Neural-network predictions for real and hypothetical materials (not calculations).

compound & symmetry & functional & lowest photon energy with direct absorption coefficient α$_{dir}$ ≥ 10 μm⁻¹ [eV] \\
\hline
CsSc$_{6}$In$_{3}$Se$_{2}$S$_{12}$ & P$\bar{1}$ & ML-r²SCAN+rVV10 shifted to the HSE06 gap & 3.3 \\